Estimated by a model fitted to DFT

{"compound": "Fddd Sc2S3 (001) with a Fm-3m Rh (111) overlayer", "method": "surrogate r2SCAN+rVV10", "remark": "this method failed a lab check: work of separation", "work of separation [J/m²]": 1.8}
{"compound": "Cmcm BaPd(010) on F-43m AgI(110)", "method": "surrogate r2SCAN+rVV10", "remark": "this method failed a lab check: work of separation", "work of separation [J/m²]": 1.08}
{"compound": "P4_2/mmc PtS (101) with a P2/c InTaO4 (010) overlayer", "method": "surrogate r2SCAN+rVV10", "work of separation [J/m²]": 0.7}
{"compound": "P6_3mc CdSe (10-10) with an I4_1/amd ThCl4 (100) overlayer", "method": "surrogate r2SCAN+rVV10", "work of separation [J/m²]": 0.18}
{"compound": "Zr (0001) deposited on GeO2 (100) (rutile type)", "method": "surrogate r2SCAN+rVV10", "remark": "this method failed a lab check: a work of adhesion's change between two substrates", "work of separation [J/m²]": 5.59}
{"compound": "Fm-3m Yb(100) on P4/nmm CaHBr(001)", "method": "surrogate r2SCAN+rVV10", "remark": "this method failed a lab check: work of separation", "work of separation [J/m²]": 0.38}
{"compound": "P6_3/mmc Ru (10-10) with a Pm-3m MgAu (111) overlayer", "method": "surrogate r2SCAN+rVV10", "work of separation [J/m²]": 3.16}
{"compound": "Pm-3m ScPd3 (110) with a R-3m Y2C (10-14) overlayer", "method": "surrogate r2SCAN+rVV10", "work of separation [J/m²]": 2.92}
{"compound": "Pm-3m TiRe (110) with a Pnma NiGe (001) overlayer", "method": "surrogate r2SCAN+rVV10", "work of separation [J/m²]": 3.95}
{"compound": "R-3m TlSbTe2 (0001) with a F-43m GaAs (111)A overlayer", "method": "surrogate r2SCAN+rVV10", "work of separation [J/m²]": 0.29}
{"compound": "F-43m SiGe (110) with a P6_3/mcm Hf5Ge3 (10-10) overlayer", "method": "surrogate r2SCAN+rVV10", "remark": "this method failed a lab check: work of separation", "work of separation [J/m²]": 3.3}
{"compound": "P6_3/mmc K3Bi (10-10) with a P2_1/c Co2Al9 (101) overlayer", "method": "surrogate r2SCAN+rVV10", "remark": "this method failed a lab check: work of separation", "work of separation [J/m²]": 0.97}